Estimates, from a fitted model

For each compound: ML-estimated bandgap [electron-volts]; ML-estimated shear modulus [GPa]; ML-estimated bulk modulus K [GPa]; ML-estimated thermal conductivity λ [W/(m K)]
Rb2InCuBr6 | 1.87 8.5 20.4 0.47
Na2InBiSnO6 (Cc, #9) | 2.90 43.9 94 1.7
CeInSe3 | 1.09 23.0 57 0.75
BaSrAsF | 1.53 23.0 40.2 1.5
Cs2Hg3Te4 | 1.82 9.5 19.2 0.32
RbCo3Se5 | 0.71 17.7 32.1 1.7
K0.2Ag0.8Sn2BiO6 | 2.76 68 147 2.0
Mo2P2O9 (Fdd2, #43) | 1.92 49.1 66 6.9
Y(InS2)3 | 1.27 27.4 69 1.3
NaFe(PS3)2 | 1.73 12.7 24.7 1.9
BaSe0.02Te1.98P2 (I4/mmm, #139) | 1.12 15.6 27.2 1.1
TbCd3P3 | 1.00 35.1 64 2.8
Cs2In6Te | 0.72 11.6 21.5 3.3
Pr4Ge3Bi12S13 | 0.81 21.3 44.9 0.74
Sr2ZnS2Br2 | 3.32 18.1 36.5 1.0
GaCuBi3Se7 | 0.80 18.1 41.0 0.66
Cu0.735Ga0.6958Bi0.0142Ge0.285S2 | 2.13 30.3 65 1.9
Cs0.95Rb0.05Sb | 0.64 6.0 13.3 0.52
NaGaGe3S8 | 3.12 14.7 27.8 1.2
Dy4I6O27 | 3.21 40.3 76 2.3
RbLaCd0.92Zn0.08Se3 | 2.60 13.6 24.3 0.8
EuBS2.1Se0.9O12 | 3.37 25.1 41.6 2.9
CsGdTe2 (R-3m) | 2.34 16.3 27.4 1.1
Sn0.2Ge0.8Te0.45Se0.35S0.2 | 0.74 15.4 36.8 0.64